Surrogate-model predictions for materials that may not exist (not simulated directly).

| Compound | Functional | Remark | Separation work [J m⁻²] |
|---|---|---|---|
| Im-3m Ta(100) on Pbcn AlTaO4(010) | ML-r²SCAN+rVV10 | this method failed a lab check | 2.06 |
| cubic titanium nickel tin (110) covered by orthorhombic FeAl6(100) | ML-r²SCAN+rVV10 | this method failed a lab check | 2.93 |
| rhombohedral Ca2AsI(10-14) covered by cubic scandium trialuminide (110) | ML-r²SCAN+rVV10 | this method failed a lab check | 1.00 |
| trigonal MgAl2C2(0001) covered by hexagonal Mo2GaC(0001) | ML-r²SCAN+rVV10 | this method failed a lab check | 2.78 |
| Pm-3m HfRu(100) on Pnna GeAsSe(001) | ML-r²SCAN+rVV10 | this method failed a lab check | 2.78 |
| rhombohedral Bi2Te2S(0001) covered by tantalum nitride (10-10) (P-6m2) | ML-r²SCAN+rVV10 | this method failed a lab check | 0.32 |
| orthorhombic strontium pyroniobate (010) covered by cubic strontium fluoride (111) | ML-r²SCAN+rVV10 | this method failed a lab check | 0.73 |
| cubic strontium sulfide (100) covered by palmierite-type strontium orthovanadate (0001) | ML-r²SCAN+rVV10 | this method failed a lab check | 0.59 |
| tetragonal tin dioxide (101) covered by fcc gold(100) | ML-r²SCAN+rVV10 | this method failed a lab check | 1.24 |
| tetragonal manganese(II) fluoride (100) covered by orthorhombic ScAlN2(110) [wurtzite (10-10)] | ML-r²SCAN+rVV10 | this method failed a lab check | 1.72 |
| trigonal SrMg2N2(0001) covered by rhombohedral Ba2NF(0001) | ML-r²SCAN+rVV10 | this method failed a lab check | 0.67 |
| monoclinic ScAl3N4(010) [wurtzite (11-20)] covered by cubic cobalt monosilicide (111) | ML-r²SCAN+rVV10 | this method failed a lab check | 2.44 |
| cubic zinc selenide (100) covered by tetragonal copper dialuminide (110) | ML-r²SCAN+rVV10 | this method failed a lab check | 1.07 |
| fcc gold(110) covered by bcc lithium(110) | ML-r²SCAN+rVV10 | this method failed a lab check | 2.73 |
| hexagonal zirconium(0001) covered by cubic yttrium antimonide (100) | ML-r²SCAN+rVV10 | this method failed a lab check | 2.22 |
| tetragonal lanthanum oxyfluoride (101) covered by tetragonal lanthanum oxybromide (001) | ML-r²SCAN+rVV10 | this method failed a lab check | 0.47 |
| PbFCl-type lanthanum fluorosulfide (001) covered by tetragonal tantalum arsenide (001) | ML-r²SCAN+rVV10 | this method failed a lab check | 2.18 |
| c-BN(100) covered by rhombohedral gallium oxide (01-12) | ML-r²SCAN+rVV10 | this method failed a lab check | 3.98 |
| P4/nmm AcOBr(001) on Pm-3m Sr3BiN(100), fit 2 | ML-r²SCAN+rVV10 | this method failed a lab check | 0.41 |
| F-43m BeS(111)B on P4/nmm ThOTe(001) | ML-r²SCAN+rVV10 | this method failed a lab check | 0.46 |
| tetragonal germanium dioxide (110) covered by rock-salt neodymium nitride (100) | ML-r²SCAN+rVV10 | this method failed a lab check | 0.90 |
| rutile iridium oxide (110) covered by cubic SrTl(110) | ML-r²SCAN+rVV10 | this method failed a lab check | 2.96 |
| orthorhombic BaCu2Se2(101) covered by hexagonal tungsten carbide (10-10) | ML-r²SCAN+rVV10 | this method failed a lab check | 1.56 |
| orthorhombic silicon disulfide (010) covered by α-Mg3Sb2(10-11), lattice match 4 | ML-r²SCAN+rVV10 | this method failed a lab check | 0.21 |